Estimates for ideal, clean interfaces

compound & theory & remark & work of separation [J/m²] \\
\hline
Ga(010) coating on TiSi(110) & ML-estimated r2SCAN+rVV10 & this method has passed no lab check, and failed one on pairs that react & 2.08 \\
P63/mmc Be(0001) on F-43m AgI(111)B & ML-estimated r2SCAN+rVV10 & this method failed a lab check: work of separation & 0.47 \\